Output of a DFT surrogate:

Task: estimate the ML-r2SCAN+rVV10 result for SrLaTi2In (space group P-6m2).
Answer: spectral reflectance R(λ) at 550 nm 54.3 %

Q: What does ML-DFT-r2SCAN give for Y6NiZn5 (space group Cmmm)?
A: The spectral reflectance R(λ) at 550 nm is 46.4 %.